# Neural-network predictions for known or invented materials

Ba4MgTl4Ni2O14 (Imma) by ML-r2SCAN+U -> hole effective mass 1.4 m_e
RbCa<sub>2</sub>TlSiGeF<sub>14</sub> (P-1) by ML-r2SCAN meta-GGA -> hole effective mass 10 m_e
WFeAl<sub>2</sub>Si<sub>2</sub> (F222) by ML-r2SCAN meta-GGA -> hole effective mass 1.0 m_e
Mn2Cl3Br (P3m1) by ML-r2SCAN+rVV10 -> hole effective mass 2.8 m_e
Mg2RbSbO6 (R3) by ML-r2SCAN meta-GGA -> hole effective mass 11 m_e
C<sub>18</sub>H<sub>18</sub>N<sub>8</sub>MnO<sub>2</sub> (P-1) by ML-r2SCAN+rVV10 -> hole effective mass 19 m_e
In<sub>2</sub>MnO<sub>5</sub> (Pnma) by ML-r2SCAN meta-GGA -> hole effective mass 4 m_e
C<sub>6</sub>H<sub>4</sub>AlNO<sub>2</sub> (Cm) by ML-r2SCAN+rVV10 -> hole effective mass 5 m_e
HfPtGe (F-43m) by ML-r2SCAN meta-GGA -> hole effective mass 0.6 m_e
SbI<sub>5</sub> (P-1) by ML-r2SCAN+rVV10 -> hole effective mass 1.4 m_e
dysprosium orthoaluminate (P6<sub>3</sub>/mmc) by ML-r2SCAN, without spin-orbit coupling, averaged at 300 K, over all directions -> direction-averaged hole mass 1.3 m_e
SrRu<sub>2</sub>O<sub>4</sub> (I4<sub>1</sub>) by ML-r2SCAN+rVV10, averaged at 300 K -> direction-averaged hole mass 4 m_e